Crystal; Space group; Theory; Remark; Predicted VBM–CBM gap [eV]
CsHgRh3PbO9; R-3; ML-r2SCAN; -; 0.00
Si6Ge6Te15As5; R-3m; ML-r2SCAN+rVV10; -; 0.00
Mo6NiMg; Pm-3; ML-r2SCAN; -; 0.00
BiNiPuO6; P-31c; ML-r2SCAN+U; -; 1.24
Sr3Cu2Ge4 (strontium copper germanide); C2/m, monoclinic; ML-r2SCAN; -; 0.00
Zr5Ga3O (zirconium gallium oxide); Amm2, orthorhombic; ML-r2SCAN; -; 0.00
CuNbO (copper niobium oxide); P2_1/c, monoclinic; ML-r2SCAN+rVV10; -; 0.00
C4H13NO6As2Mn; P-1, triclinic; ML-r2SCAN+rVV10; -; 3.00
ordered Sr0.5Ca0.5Rh; R3m, rhombohedral; ML-r2SCAN; -; 0.00
Ti6Ge6As3C2; P6222; ML-r2SCAN+rVV10; -; 0.00
HfGe2O6; Pbcn; ML-r2SCAN; -; 3.92
Sm16As2O16Te3Se2; Immm, orthorhombic; ML-r2SCAN+rVV10; 4f levels left out; 1.38
LaHSe; P-6m2, hexagonal; ML-TASK; -; 3.10
intermetallic FeMnAl24; C2/m, monoclinic; ML-r2SCAN; -; 0.00
V3NiP2 (vanadium nickel phosphide); P2_1/c, monoclinic; ML-r2SCAN; -; 0.00
EuCaGe4N7; P63mc; ML-r2SCAN; -; 0.29